# Learned estimates of DFT results (not first-principles results)

* TiV3Si4 in Pm-3m, cubic: ML-r2SCAN meta-GGA lowest bulk plasmon energy 20.2 eV
* YZnSn in P6_3/mmc, hexagonal: ML-r2SCAN meta-GGA lowest bulk plasmon energy 13.7 eV
* Mg10ZnIn4CoAg4 in Pmc2_1, orthorhombic: ML-r2SCAN meta-GGA lowest bulk plasmon energy 10.9 eV
* Ca4GaP7Pd16 in Cmmm, orthorhombic: ML-r2SCAN meta-GGA lowest bulk plasmon energy 14.4 eV
* AgCu2GeS4 in I-42m, tetragonal: ML-r2SCAN meta-GGA lowest bulk plasmon energy 2.8 eV
* Ca2RhIr3Ga4 in P-4m2, tetragonal: ML-r2SCAN meta-GGA lowest bulk plasmon energy 14.0 eV
* CsCr2Ta4 in Immm: ML-r2SCAN meta-GGA lowest bulk plasmon energy 13.6 eV
* Ti3PdAl2C in Fd-3m: ML-r2SCAN meta-GGA lowest bulk plasmon energy 17.5 eV
* ZrNbSn in I4/mmm, tetragonal: ML-r2SCAN meta-GGA lowest bulk plasmon energy 17.1 eV
* YAuGa in P6_3/mmc, hexagonal: ML-r2SCAN meta-GGA lowest bulk plasmon energy 13.1 eV
* Y2LaS in R-3m: ML-r²SCAN+rVV10 lowest bulk plasmon energy 12.0 eV
* Ca4RhSn2 in R-3m: ML-r2SCAN meta-GGA lowest bulk plasmon energy 11.4 eV
* TiTaIn4 in P2/m, monoclinic: ML-r²SCAN+rVV10 lowest bulk plasmon energy 13.6 eV
* CaNiIn in Pnma, orthorhombic: ML-r2SCAN meta-GGA lowest bulk plasmon energy 11.9 eV
* Ba2Zn3Sb6Te3 in P-6m2: ML-r²SCAN+rVV10 lowest bulk plasmon energy 12.3 eV
* Y3Ru2 in R-3c: ML-r2SCAN meta-GGA lowest bulk plasmon energy 10.8 eV
* ScCu8Zr3 in R3m, rhombohedral: ML-r2SCAN meta-GGA lowest bulk plasmon energy 13.6 eV
* YMg2In10AsPd in Pmma, orthorhombic: ML-r2SCAN meta-GGA lowest bulk plasmon energy 11.9 eV
* Ca6Zn6SbIr4Pd5 in Imm2, orthorhombic: ML-r2SCAN meta-GGA lowest bulk plasmon energy 11.5 eV
* Ba4Y3ScAl4Zn8 in R3m, rhombohedral: ML-r2SCAN meta-GGA lowest bulk plasmon energy 11.2 eV
* Ti4WIn3 in P4/mmm, tetragonal: ML-r2SCAN meta-GGA lowest bulk plasmon energy 14.5 eV
* ScMg2Zn9 in Cmce, orthorhombic: ML-r2SCAN meta-GGA lowest bulk plasmon energy 12.4 eV
* ScTa2Os5B2 in P4/mbm, tetragonal: ML-r2SCAN meta-GGA lowest bulk plasmon energy 21.2 eV
* Pt8Ga2V in C2/m, monoclinic: ML-r2SCAN meta-GGA lowest bulk plasmon energy 21.2 eV
* Sc8As3O4S in R-3m, rhombohedral: ML-r2SCAN meta-GGA lowest bulk plasmon energy 15.8 eV
* Ba2CaLaS4 in P2/m, monoclinic: ML-r²SCAN+rVV10 lowest bulk plasmon energy 1.3 eV
* GdRu12 in Imm2, orthorhombic: ML-r2SCAN meta-GGA lowest bulk plasmon energy 10.0 eV
* Ag2Zn2Ga3 in C2/m, monoclinic: ML-r2SCAN meta-GGA lowest bulk plasmon energy 12.2 eV
* CaPtBi in Pnma: ML-r2SCAN meta-GGA lowest bulk plasmon energy 12.5 eV
* La2InSi2 in Pbam, orthorhombic: ML-r2SCAN meta-GGA lowest bulk plasmon energy 13.2 eV
* CaMgPtCu in F-43m, cubic: ML-r2SCAN meta-GGA lowest bulk plasmon energy 10.9 eV
* Al5VGa4CoSn5 in P6_3/mmc, hexagonal: ML-r2SCAN meta-GGA lowest bulk plasmon energy 15.1 eV